Surrogate-model predictions for materials that may not exist (not first-principles results)

We ran an ML model of the study of adsorption in HSE06 (starting from r2SCAN's structures) on Au5Ni6Nb(100) surface (Cmmm, No. 65) and found that its HSE06 adsorption energy of S is -1.7 eV.
When Ta2Ir2Ba3KO12 (Pn-3m, No. 224) is calculated with ML-PBEsol, the bulk modulus B0 is 199 GPa.
We ran ML-r²SCAN on a Sc5Si3 contact on AlGaSb2(001) and found that its specific interfacial energy is 0.1 J m⁻².
When a film of Ni(001) on α-MoB-type MoB(110) is calculated with ML-r2SCAN+rVV10 (remark: this method failed a lab check), the work of separation is 4.4 J m⁻².